# Properties predicted by machine learning for materials that may not exist (not first-principles results)

Heusler ErAg2In (331) was studied in ML-DFT-r2SCAN, where its workfunction equals 3.95 eV.
Fe1 Sc1 Si2(110) surface (Pbam, No. 55) was studied in ML-DFT-r2SCAN, where its workfunction equals 3.99 eV.